Estimates, from a fitted model

# ML-estimated band gap [eV]; ML-estimated heat of formation [eV/atom]
MoCaSe4: 1.4 -0.87
Bi$_2$Rb$_3$Cl$_9$: 3.0 -1.58
ordered LiSe$_{0.5}$S$_{1.5}$: 2.2 -0.76
Ga$_{0.77}$Sb$_{1.23}$Se$_{0.3}$: 0.60 -0.28
VTbS$_4$: 1.5 -1.42
Sr$_2$Te$_4$MoO$_{16}$: 3.2 -1.74
LaO$_9$Br$_3$: 5.3 -0.71
Rb2Pd0.94Zn0.06N2: 1.2 -0.20
N$_2$H$_8$PdCl$_{3.68}$Br$_{0.32}$ (#123): 2.3 -0.61
Ge$_{0.69}$Sn$_{0.31}$O$_2$: 4.2 -1.97
Sr2AsBr: 2.1 -1.83
MgBa$_3$SO$_7$: 4.9 -2.84
Na0.4Li0.6V2O5 (Pmmn): 1.1 -2.46
Cu$_{0.14}$Ag$_{0.86}$In$_5$S$_8$: 1.6 -0.68
WReNa$_2$Se$_6$: 1.1 -0.61
Pt0.96Nb0.04S: 1.1 -0.42
O$_4$ScTa: 5.1 -3.52
Rb$_{0.25}$Cs$_{0.75}$ErZnSe$_3$: 2.5 -1.61
Zr$_{0.48}$Ta$_{1.52}$N$_{3.03}$O$_{0.12}$: 1.5 -1.33
NdSc3Ga4O12: 5.0 -3.09
Pb$_{0.91}$Sn$_{0.09}$S: 0.49 -0.50
InLuBa$_2$Te$_5$: 1.4 -1.44
RbVCu$_{1.7}$Li$_{0.3}$S$_4$: 1.4 -0.94
GdTl$_3$S$_3$: 1.7 -1.04